Estimated by a model fitted to DFT

crystal	space group	system	theory	remark	result
BN	F-43m	substitutional carbon on the boron sublattice paired with interstitial sodium	ML-predicted HSE06	shallow levels aren't counted	(+2/0) level measured from the valence band maximum 3.71 eV
monoclinic HfO2	-	Be_Hf-In_Hf pair	ML-predicted HSE06	-	binding energy (positive if they attract) (Fermi level at mid-gap) -0.15 eV
rhombohedral LaAlO3	-	P substituting for Al paired with a Cl interstitial	ML-HSE06	shallow levels aren't counted	position of the +1/-1 level above the VBM 4.43 eV
zinc-blende AlAs	-	interstitial H next to interstitial Na	estimated HSE06	shallow levels aren't counted	+2/0 thermodynamic level below the CBM 1.55 eV
SiGe, ordered as zinc blende (the real alloy is random)	-	1NN complex of B at a site normally held by Si with C at an interstitial site	estimated HSE06	-	equilibrium binding energy at the valence band's top 1.31 eV
rutile GeO2	P42/mnm	As occupying one Ge site in the first coordination shell of Te substituting for O	surrogate HSE06	-	equilibrium binding energy at the valence band's top -1.11 eV
ceria (CeO2)	Fm-3m	Ge occupying one Ce site and one O atom in place of a host Ce atom on neighbouring sites	surrogate HSE06	shallow levels aren't counted	transition level above valence band (+2/0) 1.44 eV
low quartz (SiO2)	-	vacancy on the O sublattice and one Cr atom in an interstitial position on neighbouring sites	surrogate HSE06	shallow levels aren't counted	ε(+4/+2) above the valence band maximum 0.64 eV
3C-SiC	-	Al on Si's site next to Hf on C's site	ML-estimated HSE06	-	energy lowering upon pairing, Al_Si(-1) + Hf_C(+2) → Al_Si–Hf_C(+1) 1.52 eV
Y3Al5O12	Ia-3d	+2 state of interstitial Co, garnet	estimated r2SCAN	-	energy barrier for diffusion (excluding formation) 0.66 eV
CaF2	-	-1 state of As_F with a neighbouring V_F, fluorite-type	surrogate r2SCAN	-	diffusion barrier 2.23 eV
wurtzite ZnO	-	interstitial Mn, q = +3	ML-r2SCAN	-	migration barrier 0.88 eV